Predictions of a model fitted to DFT for materials that may not exist (not calculations):

ZrCsGa2 (Cm) by ML-r2SCAN → unscreened intraband plasma energy 2.40 eV
Y3MgSn2 (P42/mmc) by ML-r2SCAN → elastic modulus c33 106 GPa
La2Ga2Fe4Co6C5 (P-3m1) by ML-r2SCAN → D(E_F) 0.422 per eV per atom
Co3Zn (I4/mmm) by ML-r2SCAN → elastic modulus (E) 173 GPa